Predictions of a model fitted to DFT for real and hypothetical materials.

ML-r2SCAN+rVV10 predicts that BaCdSn2P4 in I-4, no. 82 has an elastic constant (C12) of 39 GPa.

ML-r2SCAN+U predicts that titanium diphosphate in Fdd2, no. 43 has a vibrational free energy (298 K) of 78 meV/atom.

ML-r2SCAN predicts that TiV3Ni12 in P4/mmm, no. 123 has an absorption of a small sphere in water (400 to 700 nm) of 7.83 μm²/μm³.

ML-r2SCAN gives MnCu5Al2 in P4/mmm, no. 123 a width of hyperbolic range of 0.000 eV.